Estimates from a network trained on simulations

ML-r²SCAN+rVV10 with HSE06 band edges gives WS2 monolayer/Cr (100) (remark: this method failed a lab check) a Schottky barrier height for electrons of 0.81 eV. ML-r²SCAN+rVV10 with HSE06 band edges predicts that phosphorene monolayer/PtTe2 (remark: this method failed a lab check) has a Schottky barrier height for electrons of 0.53 eV. ML-r²SCAN+rVV10 with HSE06 band edges predicts that HfS2 monolayer/RuAl (110) (remark: this method failed a lab check) has a Schottky barrier height for electrons of 0.46 eV. ML-r²SCAN+rVV10 with HSE06 band edges predicts that BiOCl monolayer/TiSe2 (remark: this method failed a lab check) has a Schottky barrier height for electrons of 0.79 eV.